Surrogate-model predictions

According to ML-predicted HSE06, a nearest-neighbor pair of Na replacing a Mo atom and a Fe_Mo substitution in 2H-MoS2 in P63/mmc (remark: shallow levels aren't counted) has an energy of the -2/-3 transition above the valence band top of 1.12 eV. At the surrogate HSE06 level, a complex of hafnium on the boron site and interstitial hydrogen in bulk hexagonal BN shows a complex binding energy with E_F at mid-gap of 2.22 eV.